# Predictions of a model fitted to DFT for possibly hypothetical materials

With ML-HSE, we obtain for a Zr-for-Sc substitution in InScS2 in No. 160 (remark: further charges may be stable) a transition level ε(+1/0) measured from the VBM of 0.68 eV.